# Approximate values from a learned model for known or invented materials (not calculations)

Mn2V19PtAu in Cmmm; ML-r2SCAN; imaginary part of the interband dielectric function at 5 eV 8.6
Mg2SnTe in R-3m; ML-r2SCAN; imaginary part of the interband dielectric function at 5 eV 7.56